{"formula": "RbV3Si6O17", "sg": "Cm", "xc": "ML-r2SCAN+U+rVV10", "magnetisation [T]": 0.012}
{"formula": "NiSbO4", "sg": "Pnma", "case": "at 300 K", "xc": "ML-r2SCAN+U", "median lifetime (heat carriers) [ps]": 12.6}